# Machine-learning estimates for materials that may not exist

At the ML-r2SCAN meta-GGA level, Mg2Si2BiSbO8 (R3) shows a static k value of 12.7. According to ML-r²SCAN and r²SCAN+rVV10, Cs2SnSeS2 (P21/c) has a static k value of 7.6. According to ML-r2SCAN meta-GGA, Ba2MgUO6 (C2/m) has a static k value of 17.2. According to ML-PBEsol+U, LaSiO3 (Pnma) has a static k value of 16.3. At the ML-HSE06 hybrid DFT level, CaHfV2O8 (C2/c) shows a static k value of 13.5. At the ML-r2SCAN meta-GGA level, YS2 (P21/c) shows a static k value of 20.7. At the ML-r²SCAN+U and HSE06 level, CsMnF3 (R-3c) shows a static k value of 8.0. According to ML-HSEsol, Ba3Sr3As2P4 (P-1) has a static k value of 14.3. At the ML-r2SCAN meta-GGA level, Ba2AlTaO6 (R-3m) shows a static k value of 23.4. At the ML-r2SCAN meta-GGA level, Cs3CuH5 (C2/c) shows a static k value of 8.4. At the ML-r²SCAN and r²SCAN+rVV10 level, CdZnSe2 (I-42d) shows a static k value of 9.8. According to ML-r²SCAN+U and PBEsol+U, NiSn(BO3)2 (R-3) has a static k value of 8.7. At the ML-r²SCAN+U+rVV10 and HSE06 level, CsNiCl3 (P63/mmc) shows a static k value of 5.92. According to ML-PBEsol+U, MgFe5O9 (P21/c) has a static k value of 25.5. At the ML-r²SCAN+rVV10 level, BaMnF4 (Cmc21) shows a static k value of 11.6. According to ML-r2SCAN meta-GGA, LiAuP (Fddd) has a static k value of 21.9.